Rough figures, taken from calculations and perturbed at random

Crystal & Space group & Case & Method & Remark & Result \\
\hline
monoclinic HfO2 & P21/c & Ca on Hf's site next to interstitial F & approximate hybrid DFT (HSE06) & Ca_Hf–F_i can rearrange into a lower defect; F_i can rearrange into a lower defect & complex binding energy (positive means attraction) for Ca$_{Hf}$′′ + F$_{i}$′ -> (Ca$_{Hf}$-F$_{i}$)′′′ 0.69 eV \\
diamond cubic Si & Fd-3m & C on Si's site next to interstitial Cu & approximate hybrid DFT (HSE06) & the host may rearrange around C_Si–Cu_i(-1) & complex binding energy (positive means attraction) for C$_{Si}^{×}$ + Cu$_{i}^{×}$ + e⁻ -> (C$_{Si}$-Cu$_{i}$)′ -0.08 eV \\